tetragonal WSi2 (101) on a cubic InAs (111)A substrate was studied in ML-r2SCAN+rVV10 with HSE06 band edges (remark: this method failed a lab check), where its n-type Schottky barrier equals -0.24 eV.
Within ML-r2SCAN+rVV10 with HSE06 band edges, the 1L PtSe2/Zn (0001) interface (remark: this method failed a lab check) is found to have an n-type Schottky barrier of 0.61 eV.
Na2CoTi2S6 [C2/m, monoclinic] was studied in ML-HSE06, where its predicted energy band gap equals 1.59 eV.
a ScGa2 contact to AlAs (001) was studied in ML-r2SCAN, where its interfacial energy γ equals 0.41 J/m².